Task: estimate the ML-r²SCAN with hybrid band edges result for monolayer MoSe2 covered by Ti0.2Hf0.8O2 (remark: a learned potential made the glass; this method failed a lab check).
Answer: electron barrier 1.30 eV

Task: estimate the ML-r²SCAN with hybrid band edges result for 4H-SiC covered by Al0.5Sr0.5O0.91N0.23 (remark: a learned potential made the glass; this method failed a lab check).
Answer: electron barrier 0.20 eV

Q: What does ML-r²SCAN with hybrid band edges give for 4H-SiC covered by Zr0.2Hf0.8O2 (remark: a learned potential made the glass; this method failed a lab check)?
A: The electron barrier is 0.76 eV.

Task: estimate the ML-r²SCAN with hybrid band edges result for GaN covered by Be0.8Al0.2O1.1 (remark: a learned potential made the glass; this method failed a lab check).
Answer: electron barrier 2.99 eV

Task: estimate the ML-r²SCAN with hybrid band edges result for monolayer WS2 covered by Sc0.9Si0.1O1.55 (remark: a learned potential made the glass; this method failed a lab check).
Answer: electron barrier 2.37 eV

Task: estimate the ML-r²SCAN with hybrid band edges result for GaN covered by Sr0.7Pr0.3O1.15 (remark: a learned potential made the glass; this method failed a lab check; 4f levels left out).
Answer: electron barrier 1.14 eV

Task: estimate the ML-r²SCAN with hybrid band edges result for InP covered by La0.9Nb0.1O1.6 (remark: a learned potential made the glass; this method failed a lab check).
Answer: electron barrier 2.56 eV

Q: What does ML-r²SCAN with hybrid band edges give for GaN covered by Ga2Pr2O7 (remark: a learned potential made the glass; this method failed a lab check; 4f levels left out)?
A: The electron barrier is 1.27 eV.

Task: estimate the ML-r²SCAN with hybrid band edges result for InGaAs2 covered by La0.6Sc0.4O1.5 (remark: a learned potential made the glass; this method failed a lab check).
Answer: electron barrier 2.80 eV

Q: What does ML-r²SCAN with hybrid band edges give for amorphous ZrO2 on AlGaAs2 (remark: a learned potential made the glass; this method failed a lab check)?
A: The electron barrier is 0.75 eV.

Task: estimate the ML-r²SCAN with hybrid band edges result for GaN covered by Y0.7Zr0.3O1.65 (remark: a learned potential made the glass; this method failed a lab check).
Answer: electron barrier 1.48 eV

Q: What does ML-r²SCAN with hybrid band edges give for 4H-SiC covered by Ba0.6Zr0.4O1.4 (remark: a learned potential made the glass; this method failed a lab check)?
A: The electron barrier is 0.10 eV.

Task: estimate the ML-r²SCAN with hybrid band edges result for monolayer MoS2 covered by Zr0.8Mg0.2O1.8 (remark: a learned potential made the glass; this method failed a lab check).
Answer: electron barrier 2.27 eV

Q: What does ML-r²SCAN with hybrid band edges give for 4H-SiC covered by Hf0.9B0.1O1.95 (remark: a learned potential made the glass; this method failed a lab check)?
A: The electron barrier is 1.00 eV.

Task: estimate the ML-r²SCAN with hybrid band edges result for SiGe covered by Zr0.9Er0.1O1.67N0.19 (remark: a learned potential made the glass; this method failed a lab check; 4f levels left out).
Answer: electron barrier 1.34 eV

Task: estimate the ML-r²SCAN with hybrid band edges result for amorphous Hf0.8Al0.2O1.9 on monolayer WS2 (remark: a learned potential made the glass; this method failed a lab check).
Answer: electron barrier 1.94 eV

Task: estimate the ML-r²SCAN with hybrid band edges result for 4H-SiC covered by Be0.8Ti0.2O1.03N0.11 (remark: a learned potential made the glass; this method failed a lab check).
Answer: electron barrier 0.31 eV

Q: What does ML-r²SCAN with hybrid band edges give for Si covered by Ta0.9Hf0.1O2.45 (remark: a learned potential made the glass; this method failed a lab check)?
A: The electron barrier is 0.67 eV.

Task: estimate the ML-r²SCAN with hybrid band edges result for GaN covered by Ta0.8Tm0.2O2.3 (remark: a learned potential made the glass; this method failed a lab check; 4f levels left out).
Answer: electron barrier 1.42 eV

Task: estimate the ML-r²SCAN with hybrid band edges result for SiGe3 covered by N2O5 (remark: a learned potential made the glass; this method failed a lab check).
Answer: electron barrier 2.40 eV

Q: What does ML-r²SCAN with hybrid band edges give for Si covered by Si0.2Ti0.8O2 (remark: a learned potential made the glass; this method failed a lab check)?
A: The electron barrier is 0.36 eV.

Q: What does ML-r²SCAN with hybrid band edges give for monolayer MoTe2 covered by Ba0.7Si0.3O1.3 (remark: a learned potential made the glass; this method failed a lab check)?
A: The electron barrier is 2.99 eV.

Q: What does ML-r²SCAN with hybrid band edges give for 3C-SiC covered by Lu2Si2O7 (remark: a learned potential made the glass; this method failed a lab check)?
A: The electron barrier is 3.14 eV.

Task: estimate the ML-r²SCAN with hybrid band edges result for amorphous Si0.6Sc0.4O1.8 on GaN (remark: a learned potential made the glass; this method failed a lab check).
Answer: electron barrier 3.26 eV